Estimates from a network trained on simulations:

| Crystal | Space group | Method | Incompressibility [GPa] |
|---|---|---|---|
| Ca7AlFe11Sb16 | P21/m | ML-GGA-PBEsol | 68 |
| Ba2InAsTe5 | Cmc21 | ML-r²SCAN+rVV10 | 31.5 |